1. interface between AlRe and a-HfO2: ML-r2SCAN meta-GGA (remark: a learned potential made the glass; this method failed a lab check) effective work function (EWF) 3.65 eV
2. interface between MoSr and a-ZrO2: ML-r2SCAN meta-GGA (remark: a learned potential made the glass; this method failed a lab check) effective work function (EWF) 3.56 eV
3. interface between W3Mg and a-ZrO2: ML-r2SCAN meta-GGA (remark: a learned potential made the glass; this method failed a lab check) effective work function (EWF) 3.62 eV
4. interface between Pb3Ta and a-HfO2: ML-r2SCAN meta-GGA (remark: a learned potential made the glass; this method failed a lab check) effective work function (EWF) 4.14 eV
5. Be3Au on amorphous Al2O3: ML-r2SCAN meta-GGA (remark: a learned potential made the glass; this method failed a lab check) effective work function (EWF) 3.85 eV
6. interface between MoTl and a-SiO2: ML-r2SCAN meta-GGA (remark: a learned potential made the glass; this method failed a lab check) effective work function (EWF) 3.86 eV
7. Pt3Bi on amorphous HfO2: ML-r2SCAN meta-GGA (remark: a learned potential made the glass; this method failed a lab check) effective work function (EWF) 4.58 eV
8. interface between crystalline MoZrC2 and a-HfO2, with 2 interfacial O atoms per nm²: ML-r2SCAN meta-GGA (remark: a learned potential made the glass; this method failed a lab check) effective work function (EWF) 3.88 eV
9. Ti3Pd on amorphous HfSiO4: ML-r2SCAN meta-GGA (remark: a learned potential made the glass; this method failed a lab check) effective work function (EWF) 3.98 eV
10. interface between W3Cd and a-HfO2, with 4.5 interfacial O atoms per nm²: ML-r2SCAN meta-GGA (remark: a learned potential made the glass; this method failed a lab check) effective work function (EWF) 4.35 eV
11. interface between AlV and a-ZrO2: ML-r2SCAN meta-GGA (remark: a learned potential made the glass; this method failed a lab check) effective work function (EWF) 3.73 eV
12. interface between AlOs and a-Al2O3: ML-r2SCAN meta-GGA (remark: a learned potential made the glass; this method failed a lab check) effective work function (EWF) 3.93 eV
13. interface between Ir3Ag and a-ZrO2: ML-r2SCAN meta-GGA (remark: a learned potential made the glass; this method failed a lab check) effective work function (EWF) 4.41 eV
14. Sn3Ni on amorphous HfO2 with 7 O/nm² between them: ML-r2SCAN meta-GGA (remark: a learned potential made the glass; this method failed a lab check) effective work function (EWF) 4.86 eV
15. interface between crystalline ZrC and a-Al2O3, with 2 interfacial O atoms per nm²: ML-r2SCAN meta-GGA (remark: a learned potential made the glass; this method failed a lab check) effective work function (EWF) 3.54 eV
16. interface between crystalline NbC and a-SiO2: ML-r2SCAN meta-GGA (remark: a learned potential made the glass; this method failed a lab check) effective work function (EWF) 4.05 eV
17. interface between crystalline Ti3HfN4 and a-HfO2: ML-r2SCAN meta-GGA (remark: a learned potential made the glass; this method failed a lab check) effective work function (EWF) 3.61 eV
18. interface between IrLa and a-ZrO2, with 7 interfacial O atoms per nm²: ML-r2SCAN meta-GGA (remark: a learned potential made the glass; this method failed a lab check) effective work function (EWF) 3.73 eV
19. interface between N3Au and a-HfSiO4: ML-r2SCAN meta-GGA (remark: a learned potential made the glass; this method failed a lab check) effective work function (EWF) 4.42 eV
20. Al3Ba on amorphous HfO2: ML-r2SCAN meta-GGA (remark: a learned potential made the glass; this method failed a lab check) effective work function (EWF) 3.29 eV
21. interface between Re3Fe and a-Al2O3, with 7 interfacial O atoms per nm²: ML-r2SCAN meta-GGA (remark: a learned potential made the glass; this method failed a lab check) effective work function (EWF) 5.30 eV
22. interface between crystalline IrTc and a-Al2O3: ML-r2SCAN meta-GGA (remark: a learned potential made the glass; this method failed a lab check) effective work function (EWF) 4.90 eV
23. interface between crystalline Ni3Ru and a-HfO2, with 4.5 interfacial O atoms per nm²: ML-r2SCAN meta-GGA (remark: a learned potential made the glass; this method failed a lab check) effective work function (EWF) 5.28 eV
24. interface between Hf3Sb and a-ZrO2: ML-r2SCAN meta-GGA (remark: a learned potential made the glass; this method failed a lab check) effective work function (EWF) 3.67 eV
25. interface between crystalline Ti3TaN4 and a-HfO2, with 4.5 interfacial O atoms per nm²: ML-r2SCAN meta-GGA (remark: a learned potential made the glass; this method failed a lab check) effective work function (EWF) 4.93 eV
26. interface between Ta3Nb and a-SiO2: ML-r2SCAN meta-GGA (remark: a learned potential made the glass; this method failed a lab check) effective work function (EWF) 4.00 eV
27. interface between crystalline OsTi and a-HfSiO4: ML-r2SCAN meta-GGA (remark: a learned potential made the glass; this method failed a lab check) effective work function (EWF) 4.30 eV
28. interface between crystalline Re3Cr and a-HfO2: ML-r2SCAN meta-GGA (remark: a learned potential made the glass; this method failed a lab check) effective work function (EWF) 4.28 eV
29. interface between MnIr and a-ZrO2: ML-r2SCAN meta-GGA (remark: a learned potential made the glass; this method failed a lab check) effective work function (EWF) 4.55 eV
30. La3Pd on amorphous SiO2: ML-r2SCAN meta-GGA (remark: a learned potential made the glass; this method failed a lab check) effective work function (EWF) 3.12 eV
31. interface between Pt3Ir and a-HfO2, with 4.5 interfacial O atoms per nm²: ML-r2SCAN meta-GGA (remark: a learned potential made the glass; this method failed a lab check) effective work function (EWF) 5.92 eV
32. interface between RhTi and a-Al2O3: ML-r2SCAN meta-GGA (remark: a learned potential made the glass; this method failed a lab check) effective work function (EWF) 4.00 eV